Properties predicted by machine learning:

At the ML-r²SCAN+rVV10 level, BaMgMnTe3 (Cmcm) shows an energy offset ΔE to the next same-spin valence band of 0.017 eV.
According to ML-r²SCAN+U, Rb4Ni3O6 (No. 1) has an energy offset ΔE to the next same-spin valence band of 0.037 eV.
At the ML-r²SCAN+U level, Mg5Ni2O8 (No. 71) shows an energy offset ΔE to the next same-spin valence band of 0.123 eV.
At the ML-r²SCAN+rVV10 level, Rb3Pb2UO6 (C2/m) shows an energy offset ΔE to the next same-spin valence band of 0.304 eV.
According to ML-r²SCAN+U, MnPdF4 (No. 148) has an energy offset ΔE to the next same-spin valence band of 0.038 eV.
At the ML-r²SCAN+U+rVV10 level, Rb2NaUBr6 (P21/c) shows an energy offset ΔE to the next same-spin valence band of 0.000 eV.
At the ML-r²SCAN+U level, Zn3Cd2Ni5F30 (No. 1) shows an energy offset ΔE to the next same-spin valence band of 0.022 eV.
According to ML-r²SCAN+U+rVV10, Na2Mn4VTe2O18 (No. 25) has an energy offset ΔE to the next same-spin valence band of 0.259 eV.
According to ML-r²SCAN+rVV10, La3MoS6 (P21/m) has an energy offset ΔE to the next same-spin valence band of 0.092 eV.
At the ML-r²SCAN+U level, BaCaMgCuPb2O8 (I41/a) shows an energy offset ΔE to the next same-spin valence band of 0.061 eV.
At the ML-r²SCAN+U level, Ba3Sn2VO9 (No. 121) shows an energy offset ΔE to the next same-spin valence band of 1.366 eV.
According to ML-r2SCAN, Sr2CoC4 (No. 2) has an energy offset ΔE to the next same-spin valence band of 0.091 eV.